Surrogate-model predictions

Compound	Space group	Case	Theory	Remark	Result
HfO2	Pca21	La on Hf's site next to S on O's site	estimated DFT-HSE06	-	pair binding energy (La$_{\mathrm{Hf}}^{-1}$ + S$_{\mathrm{O}}^{+4}$ -> (La$_{\mathrm{Hf}}$–S$_{\mathrm{O}}$)$^{+3}$, isolated defects minus complex) 1.21 eV
4H-SiC	P63mc	Sc on C's site next to interstitial Mn	ML-estimated DFT-HSE06	shallow levels aren't counted	(+1/0) charge transition level above the VBM 1.84 eV